the TiN(001)/SnO2-terminated BaSnO3(001) interface was studied in ML-r2SCAN+rVV10 with HSE06 band edges, where its barrier height ΦBn equals -0.7 eV.

Within ML-r²SCAN, the Ni3Al/a-Al2O3 interface (remark: a learned potential made the glass) is found to have an unrelaxed interfacial separation energy per unit area of 1.6 J/m^2.

the Li(110)/polar orthorhombic hafnia-type ZrO2(210) interface was studied in ML-r2SCAN+rVV10 (remark: this method failed a lab check), where its work of interfacial separation per unit area equals 1.5 J/m^2.

A missing N atom in YLa2B3N6 (P-1) was studied in ML-DD-RSH-CAM (remark: further charges may be stable), where its (0/+1) thermodynamic transition level above the valence band edge equals 3.3 eV.

Within ML-r2SCAN+rVV10, TiAu2Cs2Te4 (P4_2/mcm) (remark: without LO-TO splitting) is found to have a highest-frequency Γ mode without LO–TO splitting of 275 cm^-1.

Within ML-r²SCAN, Si3Sn4GeAs8 (R3) is found to have a modulus of rigidity (G) of 22 GPa.

Within ML-r²SCAN, bismuth(II) oxide (BiO) (R-3m) is found to have a ħω_p of 2.1 eV.

Within ML-r²SCAN, Sc11In9SnSb3Pt6 (C2/m) (remark: without LO-TO splitting) is found to have a highest-frequency Γ mode without LO–TO splitting of 248 cm^-1.

Within ML-r²SCAN, a stack with Sn oxide between amorphous SiO2 and amorphous HfO2 at a coverage of 3.6×10¹⁴ cations/cm² (remark: a learned potential made the glass; this method failed a lab check; the HfO2 is largely crystalline) is found to have a ΔVt of -0.02 V.

Within ML-HSE06, a Be-on-S antisite defect in Be2MgS3 (Cc) (remark: further charges may be stable) is found to have a (0/+1) thermodynamic transition level above the valence band edge of 2.8 eV.

Zr3WN6 (Cmc21) was studied in an ML model of an optimally tuned hybrid with spin-orbit coupling, where its estimated Eg equals 2.6 eV.

Ag8Cd16Ga7AsS32 (Cm) was studied in ML-r²SCAN, where its low-frequency dielectric constant equals 10.

Within ML-r²SCAN, a neutral missing Se atom in WZnSe4 (P2/c) (Se-rich) is found to have a ΔEf of 1.7 eV.

amorphous Zr33Ti48Hf19 was studied in ML-r²SCAN (remark: a learned potential made the glass; the modulus is about 15% above a fully relaxed glass's), where its Young's modulus E equals 73 GPa.

Within ML-r2SCAN+rVV10, K8In4Ga3BiTe16 (I-42m) (temperature: 300) is found to have an isotropic average of the lattice thermal conductivity tensor at 300 K without isotopic disorder (phonon Boltzmann equation, r2SCAN meta-GGA) of 0.5 W/m-K.

Within ML-r²SCAN, GdCeS3 (Pnma) is found to have an electronic dielectric permittivity εel (r2SCAN meta-GGA) of 7.5.